These calculated values have been blurred a little, so none is exact

crystal, space group, system, theory, result
m-HfO2, -, S at a site normally held by O adjacent to Ti substituting for Hf, approximate HSE06, depth of the +4/+2 level below the CBM 3.87 eV
silicon, -, P on Si's site next to P on Si's site, approximate HSE06, defect-pair binding energy for P_Si(+1) + P_Si(+1) + 2 e⁻ → P_Si–P_Si(0) 0.58 eV
wurtzite AlN, P63mc, Be on Al's site next to Zr on Al's site, approximate HSE06, (+1/0) level measured from the valence band maximum 0.43 eV
wurtzite GaN, P63mc, single N interstitial immediately neighbouring substitutional Si on the Ga site, approximate HSE06, pair binding energy for a Fermi level at mid-gap 0.05 eV